crystal, symmetry, system, method, remark, result
InGa2P3, "Cc, No. 9", "vacancy on the phosphorus sublattice (VP), at the chemical potential limit most favorable to the defect", ML-r²SCAN+rVV10 with HSE06 band edges, further charges may be stable, ΔHf (EF = E_VBM + Eg/2) 2.26 eV
Ba3Al2SnSi, "Imm2, No. 44", -, ML-r2SCAN, -, unscreened plasma frequency 2.01 eV